1. Zr4Bi2Sn (space group I-42d): ML-DFT-r2SCAN unscreened plasma frequency 1.74 eV
2. La3NiAl3 (space group C2/m, no. 12): ML-DFT-r2SCAN unscreened plasma frequency 2.19 eV
3. Cs3Be3Cr3Ni2Te15 (space group Cmmm): ML-r2SCAN+rVV10 unscreened plasma frequency 1.44 eV
4. Ti5Fe5PdRu2 (space group I4mm, no. 107): ML-DFT-r2SCAN unscreened plasma frequency 3.08 eV
5. Sr10Ca5Ga4Sn2Bi3 (space group R3m, no. 160): ML-DFT-r2SCAN unscreened plasma frequency 1.07 eV
6. Nb6InSn (space group Pm-3, no. 200): ML-DFT-r2SCAN unscreened plasma frequency 3.62 eV
7. Sr3Pt3Al (space group Cmcm, no. 63): ML-DFT-r2SCAN unscreened plasma frequency 3.09 eV
8. Hf2Au9Bi (space group R-3m): ML-DFT-r2SCAN unscreened plasma frequency 3.41 eV
9. Hf2ZnSr (space group P4/mmm, no. 123): ML-DFT-r2SCAN unscreened plasma frequency 3.11 eV
10. Mg3Nb7In12Fe6Rh15 (space group P4/mmm): ML-DFT-r2SCAN unscreened plasma frequency 2.09 eV
11. CaCuGe (space group P-6m2, no. 187): ML-DFT-r2SCAN unscreened plasma frequency 5.18 eV
12. Cs6K9In2Bi3 (space group Pm, no. 6): ML-r2SCAN+rVV10 unscreened plasma frequency 0.78 eV
13. BIr (space group P4/mmm): ML-DFT-r2SCAN unscreened plasma frequency 6.65 eV
14. ZrAu8Ga2 (space group P-1, no. 2): ML-DFT-r2SCAN unscreened plasma frequency 3.96 eV
15. Ca7Bi3N2 (space group R-3m, no. 166): ML-r2SCAN+rVV10 unscreened plasma frequency 2.18 eV
16. In8Ru2Ga (space group C2/m, no. 12): ML-DFT-r2SCAN unscreened plasma frequency 3.55 eV